Task: estimate the ML-r2SCAN+rVV10 result for C10H8F3BaNa4O [P-1, triclinic].
Answer: CB1–CB2 separation 0.23 eV

Task: estimate the ML-r2SCAN+rVV10 result for SbAsS4 [P2_1/m, monoclinic].
Answer: CB1–CB2 separation 0.21 eV

Task: estimate the ML-DFT (r2SCAN) result for DyMoO4Br [P-1, triclinic].
Answer: CB1–CB2 separation 0.26 eV

Q: What does ML-DFT (r2SCAN) give for NaCsIrH6 [F-43m, cubic]?
A: The CB1–CB2 separation is 2.97 eV.

Task: estimate the ML-r2SCAN+rVV10 result for C13H10Br2N2BiS [P-1, triclinic].
Answer: CB1–CB2 separation 0.14 eV

Q: What does ML-r2SCAN+rVV10 give for RbTh2P3 [P-3m1, trigonal]?
A: The CB1–CB2 separation is 0.75 eV.

Task: estimate the ML-r2SCAN+rVV10 result for Cs2TlI3 [Immm, orthorhombic].
Answer: CB1–CB2 separation 0.48 eV

Q: What does ML-r2SCAN+rVV10 give for BiIn3Te3Se3 [Pm, monoclinic]?
A: The CB1–CB2 separation is 0.22 eV.